# Properties predicted by machine learning

ML-DFT (r2SCAN) run on Mg1 O3 Zn2 (P6_1), (11-20) facet finished: filled surface states above valence top = 0.241 eV
ML-DFT (r2SCAN) run on O32 Sn3 Ti1 Zr12 (I-43m), (100) facet finished: filled surface states above valence top = 0.66 eV
ML-r2SCAN+rVV10 run on C8H10I2MnN4O2 (C2/c), (110) surface finished: filled surface states above valence top = 0.270 eV
ML-DFT (r2SCAN) run on Ag2 Cd1 S4 Sn1 (I-42m), (101) facet finished: filled surface states above valence top = 0.155 eV
ML-r2SCAN+rVV10 run on Cs1 Mg4 P3 (R-3m), (0001) facet finished: filled surface states above valence top = 0.132 eV
ML-DFT (r2SCAN) run on F7 Sn1 Ta1 (P2_1/m), (010) facet finished: filled surface states above valence top = 0.157 eV
ML-DFT (r2SCAN) run on luzonite-type In0.25Ga0.75As, (210) facet finished: filled surface states above valence top = 0.373 eV
ML-DFT (r2SCAN) run on Ga2 Ge1 Mg1 N4 (I-42m), (102) facet finished: filled surface states above valence top = 0.517 eV
ML-r2SCAN+U run on Mn1 O4 S1 (Cmcm), (110) facet finished: filled surface states above valence top = 0.514 eV
ML-DFT (r2SCAN) run on Nd3 O3 Sb1 (C2/m), (010) facet finished: filled surface states above valence top = 0.273 eV
ML-r2SCAN+U run on Fe5 O16 Ta4 (P-1), (001) facet finished: filled surface states above valence top = 0.191 eV
ML-DFT (r2SCAN) run on SrGdCuSe3 (Pnma), (101) surface finished: filled surface states above valence top = 0.68 eV